Estimated by a model fitted to DFT

HfW2(111)/CdCl2(0001) junction
functional: ML-r²SCAN+rVV10
remark: this method failed a lab check: work of separation
work of separation: 1.08 J/m²